compound  symmetry  functional  mean imaginary part of the interband dielectric function from 800 to 2500 nm
Al1 La6 Pt1 Y16  #64  ML-r2SCAN  42.4
Rh5 Sc6 Sn1  #71  ML-r2SCAN  41.4
In5 Ir4 Pt1  #123  ML-r2SCAN  21.1
Hf1 In5 La3 Pd4 Zr6  #163  ML-r2SCAN  38.9
Zr5CuIn3  P63/mcm  ML-r2SCAN  30.0
Co1 Cu1 Si4 Y2  #38  ML-r2SCAN  31.6
Ca2 Cu1 Rh3  #166  ML-r2SCAN  51.5
Pt2 Ti5 V1  #115  ML-r2SCAN  55.2
Al1 Au1 Pt1 Zn1  #216  ML-r2SCAN  12.3
Ag3 Au3 Hg2  #47  ML-r2SCAN  22.9
Hf3 P3 Pd4  #62  ML-r2SCAN  26.4
Pt4WRh5  P4/mmm  ML-r2SCAN  82.8
B2 Cu1 Sc2  #65  ML-r2SCAN  16.4
Al3 Ga6 Mg12 Sr1  #148  ML-r2SCAN  81.0
B2 Pt5  #15  ML-r2SCAN  43.4
ordered Ba0.5Ca0.5AuSb  #164  ML-r2SCAN+rVV10  8.3